# Approximate values from a learned model for real and hypothetical materials

Task: estimate the ML-r2SCAN with HSE06 band edges result for a LuB2 contact to InAlAs2(001) (remark: this method failed a lab check).
Answer: electron barrier 0.40 eV

Task: estimate the ML-r2SCAN with HSE06 band edges result for a LaSe contact to Si(110) (remark: this method failed a lab check).
Answer: electron barrier 0.71 eV

Q: What does ML-r2SCAN with HSE06 band edges give for a RhSn2 contact to Ge(001) (remark: this method failed a lab check)?
A: The electron barrier is 0.66 eV.

Q: What does ML-r2SCAN with HSE06 band edges give for Eu on AlN(10-10) (remark: this method failed a lab check)?
A: The electron barrier is 2.52 eV.